CuNiF5 (P1, No. 1); ML-r2SCAN+U; Poisson ratio: 0.260